Predictions of a model fitted to DFT for possibly hypothetical materials:

ML-HSE06 + SOC run on ZnTe₀.₁₂₅Se₀.₈₇₅/Ge grown on GaAs(110) (remark: this method failed a lab check) finished: electron barrier from the first layer into the second = -0.1 eV
ML-DFT (r2SCAN) run on monoclinic Zn₂WO₄ [#15] finished: electronic permittivity by r2SCAN = 6.5
ML-HSE06 + SOC run on Ge/Ge₀.₈₇₅Si₀.₁₂₅ grown on ZnS₀.₃₇₅Te₀.₆₂₅(110) (remark: this method failed a lab check) finished: hole barrier from the first layer into the second = 0.0 eV
ML-DFT (r2SCAN) run on monoclinic Ca₅H₂Ge₂O₈ [#14] finished: formation energy = -2.4 eV per atom
ML-DFT (r2SCAN) run on orthorhombic CrMnP [#62] finished: resistivity at 300 K = 82 μΩ cm
ML-HSE06 + SOC run on Mg₀.₆₈₇₅Cd₀.₃₁₂₅Te/CdTe grown on CdTe(001) (remark: this method failed a lab check) finished: hole barrier from the first layer into the second = -0.4 eV
ML-r2SCAN+rVV10 run on rhombohedral NiSe₄ [#148] finished: formation energy = -0.1 eV per atom
ML-r2SCAN with HSE06 band edges run on monoclinic K₂C₂O₄ [#14], K interstitial (remark: further charges may be stable) finished: transition level above valence band (+1/0) = 4.3 eV
ML-DFT (r2SCAN) run on amorphous Sn37W22Sb22Ga19 oxide (remark: a learned potential made the glass) finished: static dielectric constant = 13
ML-DFT (r2SCAN) run on monoclinic InAl₂CrS₆ [#15] finished: hole mass = 1.8 m_e
ML-r2SCAN+rVV10 run on Fe(110) on YOF(0001) (rhombohedral oxyfluoride structure) (remark: this method failed a lab check) finished: work of separation = 0.6 J/m²
ML-r2SCAN+rVV10 run on monoclinic PbSiS₃ [#14] finished: hole mass = 1.3 m_e
ML-DFT (r2SCAN) run on Pt, single nickel impurity atom finished: heat of solution from its element = -0.4 eV
ML-DFT (r2SCAN) run on orthorhombic AgAl₁₁O₁₇ [#63] finished: estimated band gap = 3.6 eV
ML-r2SCAN+D3 run on amorphous Ga₁₈Si₈Se₇₄ (at.%) (remark: a learned potential made the glass) finished: formation energy = -0.3 eV/atom
ML-r2SCAN and HSE06 run on cubic MnIr₂Se₄ [#227] finished: static dielectric constant = 12